Surrogate-model predictions

estimated r2SCAN+rVV10 run on P63/mmc Hf(0001) on Cmcm Pd3Te2(110) finished: interface separation energy = 3.77 J m-2
estimated r2SCAN+rVV10 run on Rh(110)/CuBS2(101) interface (remark: this method failed a lab check: work of separation) finished: interface separation energy = 2.35 J m-2
estimated r2SCAN+rVV10 run on RuAl(110) on Si3N4(0001) (α-silicon nitride structure) (remark: this method failed its lab check) finished: work of interfacial separation per unit area = 2.21 J m-2
estimated r2SCAN+rVV10 run on Pm-3m ScPd3(111) on R-3m Bi(01-12) finished: interface separation energy = 1.99 J m-2
estimated r2SCAN+rVV10 run on Ru2Si(010)/BiAlO3(11-20) interface (remark: this method failed a lab check: work of separation) finished: interface separation energy = 2.39 J m-2
estimated r2SCAN+rVV10 run on AgMg(110) deposited on InTaO4(010) (wolframite type) (remark: this method failed a lab check: a work of adhesion's change between two substrates) finished: work of interfacial separation per unit area = 1.77 J m-2
estimated r2SCAN+rVV10 run on Fm-3m Cu(110) on P-31m SrSb2O6(10-11) (remark: this method failed a lab check: work of separation) finished: interface separation energy = 1.49 J m-2
estimated r2SCAN+rVV10 run on Fe(100)/Cu2CdSnTe4(001) interface (remark: this method failed a lab check: work of separation) finished: interface separation energy = 2.03 J m-2